Rough figures, taken from calculations and perturbed at random

crystal; symmetry; system; method; energy barrier for three-dimensional migration [eV]
zinc(II) sulfide; F-43m, cubic; arsenic diffusing interstitially, zinc-blende, singly positive; approximate HSE; 0.83
gallium(III) arsenide; F-43m, cubic; V_Ga-mediated Sn_Ga diffusion, zinc-blende, doubly negative; approximate r²SCAN; 2.03